Estimates, from a fitted model

# ML-estimated fundamental band gap [electron volts]; ML-estimated shear modulus G [gigapascals]; ML-estimated Debye temperature [K]
KSb3Te2O12, 3.83, 32, 305
ordered AgAlS₁.₅Se₀.₅, 3.06, 20, 251
Zn₃Sn₂Na₂S₈, 2.76, 14, 237
Cu₂.₀₇Fe₀.₉₃SnSe₄, 1.11, 22, 233
NbEuS₄, 1.53, 25, 253
PrLu₀.₂Y₀.₈Se₃ (Cmcm, orthorhombic), 1.54, 31, 237
Be₀.₄₃Zn₀.₅₇O, 4.75, 73, 596
GeBi₃.₁₂Sb₀.₈₈Se₇, 0.48, 21, 181
Na₂SrSiS₄, 4.33, 19, 298
BiSbYO₄Br₀.₉₂Cl₀.₀₈, 2.21, 36, 297
GeAu₇S₅I, 1.56, 11, 124
BiSeI₀.₀₂Br₀.₉₈, 1.51, 11, 135
PdNH (R3̄m, rhombohedral), 1.43, 39, 344
Cs₂SnI₅.₉₁Br₀.₀₉, 1.31, 5.1, 99.0
Al₁.₄CaGa₀.₆S₄, 4.26, 25, 343
Cu0.95Mg0.05CdSO (P63mc), 1.28, 23, 250